| Compound | Symmetry | Case | Method | Remark | Result |
|---|---|---|---|---|---|
| C24P8 | Cmc21 | - | ML-r2SCAN+rVV10 | - | predicted band gap 1.42 eV |
| Nb2GaC(0001)/BaSr2As2(0001) [P-3m1] interface | - | - | ML-r2SCAN+rVV10 with HSE06 band edges | this method failed a lab check | electron barrier 0.08 eV |
| lanthanum (La) | Fm-3m | Mn in dilute solid solution | ML-r²SCAN | - | heat of solution from its element 0.64 eV |
| NaI(100)/SiO2(110) [I-42d] heterojunction | - | - | ML-r2SCAN+rVV10 with HSE06 band edges | - | valence offset (film less substrate) 3.29 eV |